Approximate values: calculated results with some random noise added.

Estimated metastable (3−/2−) charge transition level above the VBM for a Si_{Sc}-Va_{O} pair in cubic scandia (approximate HSE06): 5.42 eV.
Note that the approximate HSE06 Em along [0 0 1] for Cu_{i} diffusion in zircon-type ZrSiO4 (q = +1) is 0.39 eV.
For I4/mmm Ca4Bi2O(001) on I41/amd LuVO4(110), we find the approximate r²SCAN+rVV10 with HSE06 band edges conduction band step from LuVO4 to Ca4Bi2O to be 1.0 eV.
Going by approximate r²SCAN+rVV10 with HSE06 band edges, the valence band step from PtO2 to CdTe for the cubic CdTe(110)/orthorhombic PtO2(110) interface should be about 0.66 eV.
Approximate r²SCAN+rVV10 with HSE06 band edges predicts the valence band step from Mo0.5W0.5S2 to HfSe2 for a W0.5Mo0.5S2/HfSe2 heterobilayer (remark: this method failed a lab check: barrier for holes) to be 0.4 eV.
If you need the relative energy when substituting for Ge in the bulk-like region of Ge (main interface site = 0) for S replacing Ge or Si at the interface between Ge and the Si(111) substrate (1.95×10¹⁴ atoms/cm²), approximate r2SCAN gives about 0.47 eV.
For AlAs0.375P0.625/AlP on Al0.9375Ga0.0625P(001), the conduction band step from AlAs0.375P0.625 to AlP at the approximate HSE06 with spin–orbit coupling level of theory is 0.1 eV.
In this work, the E_bind (positive = bound) for n-type limit, EF = Ec for As on B's site next to Si on B's site in cubic BAs (F-43m) at the approximate HSE06 level is about 1.05 eV.
Checked the approximate r2SCAN E(d = 5.67 Å) − E(nearest pair) for q = +2 (lowest found) for Si on Ga's site next to Sn on Ga's site in zinc-blende GaAs (F-43m) and got about -0.17 eV.
Within the approximate HSE06 approximation, the interstitial site energy in the bulk-like region of Si, referenced to the main interfacial site for Li as an interstitial at the interface of Si on Si0.75Ge0.25(001) (1.66×10¹⁴ per cm²) (remark: the alloy is an ordered stand-in) takes the value about 0.03 eV.
Note that the approximate HSE06 E_bind (positive = bound) for p-type limit, EF = Ev for a S_{P}-Zn_{In} pair in cubic indium(III) phosphide (F-43m) is about 0.25 eV.
In this work, the grain boundary segregation energy per defect for Ir Σ11(113) GB + H (interstitial, site 1) at the approximate r²SCAN (Ansatz, on a learned potential's structure, mesh ang: 32) level is about -0.3 eV.
Note that the approximate HSE06 E_bind (positive = bound) for neutral pair from neutral constituents for a C_{O}-Li_{i} pair in α-quartz silicon dioxide is about 4.02 eV.
Approximate PBE0 | a N_{O}-Si_{Hf} pair in monoclinic hafnia (P21/c) (remark: some electrons of N_O–Si_Hf(-2) may be the host's own) | (2−/1−) charge transition level above the VBM | 6.0 eV
